Surrogate-model predictions for materials that may not exist (not calculations)

[ML-r²SCAN] Co1 Zn2 (I4/mcm): vibrational free energy (298 K) = -24 meV/atom
[ML-r²SCAN] Cu1 Mg2 Rh3 S8 (R-3m): vibrational free energy (298 K) = 9 meV/atom
[ML-r²SCAN] As1 Li1 O4 (P-1): vibrational free energy (298 K) = 55 meV/atom
[ML-r2SCAN+rVV10] K2NaAcPr2Te6 (C2/c): vibrational free energy (298 K) = -65 meV/atom
[ML-r2SCAN+rVV10] MgBeTeS (R3m): vibrational free energy (298 K) = 10 meV/atom
[ML-r2SCAN+U] Ba1 In4 O8 (R-3m): vibrational free energy (298 K) = 19 meV/atom
[ML-r²SCAN] PdGaAlO4 (Pc): vibrational free energy (298 K) = 56 meV/atom
[ML-r²SCAN] Ba1 Rh1 Sn3 (I4mm): vibrational free energy (298 K) = -54 meV/atom
[ML-r²SCAN] Ba1 Pt1 S3 Ti1 (P21): vibrational free energy (298 K) = -19 meV/atom
[ML-r2SCAN+rVV10] Ge2O2(MoO4) (P21212): vibrational free energy (298 K) = 56 meV/atom
[ML-r²SCAN] Ba1 Hf1 O15 Si2 Sn3 Zr1 (C2): vibrational free energy (298 K) = 49 meV/atom
[ML-r²SCAN] Zr4Ti2Ga3Cu6 (P3m1): vibrational free energy (298 K) = -19 meV/atom
[ML-r2SCAN+U] Ca1 O5 Ti2 (Pmmn): vibrational free energy (298 K) = 48 meV/atom
[ML-r2SCAN+rVV10] Br4 K6 S1 (P4/mnc): vibrational free energy (298 K) = -61 meV/atom
[ML-r²SCAN] Ca1 Cu2 Sb2 (C2/m): vibrational free energy (298 K) = -46 meV/atom
[ML-r²SCAN] Cl13 Ge1 H7 Hf1 Zn7 (P213): vibrational free energy (298 K) = 18 meV/atom
[ML-r²SCAN] Ba2BeGe2OS6 (P-421m): vibrational free energy (298 K) = 0 meV/atom
[ML-r²SCAN] Ta3O4N (P21/m): vibrational free energy (298 K) = 44 meV/atom
[ML-r2SCAN+U] Fe1 O8 P2 Zn2 (P21/c): vibrational free energy (298 K) = 59 meV/atom
[ML-r2SCAN+rVV10] Ge2 P6 Sr5 (Pbam): vibrational free energy (298 K) = -17 meV/atom
[ML-r2SCAN+rVV10] Cl3 Rb1 Sr1 (P63/mmc): vibrational free energy (298 K) = -60 meV/atom
[ML-r²SCAN] Al1 C2 Ga6 Si3 Ti3 (I-4m2): vibrational free energy (298 K) = 13 meV/atom
[ML-r²SCAN] F12 Ir1 Na6 (R-3): vibrational free energy (298 K) = 8 meV/atom
[ML-r²SCAN] B2 Sc1 Si1 (Cmcm): vibrational free energy (298 K) = 66 meV/atom
[ML-r²SCAN] Fe4 Hf2 In2 Rh3 Zn1 (Pmmn): vibrational free energy (298 K) = -27 meV/atom
[ML-r²SCAN] strontium hydride chloride (SrHCl) (P4/nmm): vibrational free energy (298 K) = 30 meV/atom
[ML-r2SCAN+rVV10] Bi1 H1 O6 S2 (Cc): vibrational free energy (298 K) = 67 meV/atom
[ML-r²SCAN] Cr3 Cu5 Ga6 Mn3 (P-1): vibrational free energy (298 K) = -22 meV/atom
[ML-r²SCAN] F5 Pd2 Rb1 (Imma): vibrational free energy (298 K) = -8 meV/atom
[ML-r2SCAN+rVV10] Ag1 P1 Rb2 S4 (P-1): vibrational free energy (298 K) = -29 meV/atom
[ML-r²SCAN] SrLu2O4 (Pnma): vibrational free energy (298 K) = 18 meV/atom
[ML-r²SCAN] Ba3 F2 Hg1 N2 (Cm): vibrational free energy (298 K) = -29 meV/atom